Estimated by a model fitted to DFT

ML-predicted HSE run on silicon, Co interstitial paired with a substitutional Se impurity finished: binding energy (positive if they attract) (between neutral defects) = 0.63 eV
surrogate HSE run on gallium phosphide, substitutional Mo impurity at the Ga site paired with a substitutional As impurity at the P site finished: binding energy (positive if they attract) (between neutral defects) = 0.25 eV
ML-predicted HSE run on gallium arsenide, Be interstitial paired with a substitutional Ti impurity at the Ga site finished: binding energy (positive if they attract) (Ti_Ga(0) + Be_i(0) → Ti_Ga–Be_i(0)) = 0.43 eV
ML-predicted HSE run on baddeleyite-type hafnium oxide, substitutional Fe impurity at the Hf site paired with a substitutional Ca impurity at the Hf site finished: binding energy (positive if they attract) (Ca_Hf(0) + Fe_Hf(0) → Ca_Hf–Fe_Hf(0)) = 0.72 eV
surrogate HSE run on c-indium oxide, Na interstitial paired with a substitutional F impurity at the O site finished: binding energy (positive if they attract) (F_O(+1) + Na_i(+1) → F_O–Na_i(+2)) = -0.33 eV
ML-HSE run on ordered Hf0.5Zr0.5O2 (space group Pc), Zr vacancy defect paired with a substitutional Sr impurity at the Zr site, compositionally ordered alloy finished: binding energy (positive if they attract) (Fermi level at mid-gap) = -0.68 eV
estimated HSE run on IGZO (space group P2/m), Na interstitial paired with the Li interstitial, compositionally ordered alloy finished: binding energy (positive if they attract) (Li_i(+1) + Na_i(+1) → Li_i–Na_i(+2)) = -0.2 eV
ML-predicted HSE run on monoclinic ZrO2 (space group P21/c), Ga on Zr's site next to interstitial Co finished: binding energy (positive if they attract) (Ga_Zr(-1) + Co_i(+3) → Ga_Zr–Co_i(+2)) = 1.53 eV
estimated HSE run on α-alumina (space group R-3c), substitutional Li impurity at the Al site paired with a substitutional C impurity at the Al site finished: binding energy (positive if they attract) (Fermi level at the valence band's top) = 0.42 eV
ML-predicted HSE run on CuAu-I ordered In0.5Ga0.5As (space group P-4m2), Ga vacancy defect paired with a substitutional P impurity at the As site, compositionally ordered alloy finished: binding energy (positive if they attract) (P_As(0) + v_Ga(-1) + h⁺ → P_As–v_Ga(0)) = 0.33 eV
ML-estimated HSE run on tetragonal rutile tin dioxide, Sn vacancy defect paired with a substitutional B impurity at the Sn site finished: binding energy (positive if they attract) (Fermi level at the conduction band's bottom) = -0.34 eV
ML-predicted HSE run on 3C-silicon carbide (space group F-43m), substitutional Zn impurity at the Si site paired with a substitutional P impurity at the C site finished: binding energy (positive if they attract) (Fermi level at the valence band's top) = 0.6 eV
estimated HSE run on 2H-MoS2 (space group P63/mmc), Al on Mo's site next to interstitial Cl finished: binding energy (positive if they attract) (Al_Mo(-1) + Cl_i(+1) → Al_Mo–Cl_i(0)) = 1.26 eV
estimated HSE run on wurtzite GaN (space group P63mc), Cd on Ga's site next to interstitial Cu finished: binding energy (positive if they attract) (Cd_Ga(-1) + Cu_i(+2) → Cd_Ga–Cu_i(+1)) = 1.32 eV
ML-estimated HSE run on beta-gallium oxide (space group C2/m), substitutional Sb impurity at the Ga site paired with a substitutional Mo impurity at the Ga site finished: binding energy (positive if they attract) (Mo_Ga(+2) + Sb_Ga(+2) → Mo_Ga–Sb_Ga(+4)) = -1.29 eV
estimated HSE run on magnesium oxide, Cu interstitial paired with a substitutional N impurity at the O site finished: binding energy (positive if they attract) (N_O(-1) + Cu_i(+1) → N_O–Cu_i(0)) = 1.23 eV